Estimated by a model fitted to DFT

Compound, Method, Remark, Work of separation [J m-2]
Fe(110)–GeO2(101) (rutile structure) interface, ML-predicted r²SCAN+rVV10, this method failed a lab check: a work of adhesion's change between two substrates, 2.53
CsCl(100) covered by CuScO2(11-20), ML-predicted r²SCAN+rVV10, -, 0.64
Fm-3m Al(111) on P6222 NbGe2(10-10), ML-predicted r²SCAN+rVV10, -, 2.51
P63/mmc Zn(0001) on Pnma NiGe(001), ML-predicted r²SCAN+rVV10, -, 1.71